Compound, Space group, Functional, Result
Ca6Ag5, "Immm, no. 71", ML-DFT-r2SCAN, elastic constant C66 15.4 GPa
ZrTi2GaFe24Se, "Amm2, no. 38", ML-DFT-r2SCAN, elastic constant C44 65.3 GPa
CaCdPF, "P-1, no. 2", ML-DFT-r2SCAN, splitting of the top two valence bands 0.064 eV
Sc2Rh5PbSi2, "P4/mbm, no. 127", ML-DFT-r2SCAN, elastic constant C11 258 GPa
tetragonal Zr3GeO8 (001) on top of cubic CeO2 (111), -, ML-r2SCAN+rVV10, interfacial dipole 1.07 eV
V2Ru3Ge, "P4/mmm, no. 123", ML-DFT-r2SCAN, energy of formation including the spin-orbit interaction -0.32 eV atom⁻¹
Sr2CaS3, "Immm, no. 71", ML-r2SCAN+rVV10, phonon band center 174 cm⁻¹
Ba4Nb16SiO46, "C2/c, no. 15", ML-DFT-r2SCAN, electron effective mass mn* (density of states) 2.65 m0